Estimated by a model fitted to DFT

formula  symmetry  case  method  result
ZrO2  -  Ru_int with charge +2, monoclinic  ML-r2SCAN  migration barrier 3.43 eV
Al2O3  R-3c  N atom at an interstitial site in charge state -1, corundum  surrogate HSE06  migration barrier 1.92 eV
Y2O3  -  Cl_i(-1), bixbyite  surrogate r2SCAN  diffusion barrier 1.69 eV
4H-SiC  -  substitutional Co on the Si sublattice diffusing with a Si vacancy in charge state -2  ML-predicted HSE06  migration enthalpy 3.26 eV